Neural-network predictions for possibly hypothetical materials (not first-principles results):

Calculations on the F4̄3m AlP(110)/Imm2 SrSi₆N₈(100) interface with ML-r2SCAN+rVV10 (remark: this method failed a lab check) yield a separation work of 1.96 J m⁻². With ML-r2SCAN+rVV10, we obtain for the Ia3̄ Lu₂O₃(110)/Pnnm FeP₂(101) interface (remark: this method failed a lab check) a separation work of 1.39 J m⁻².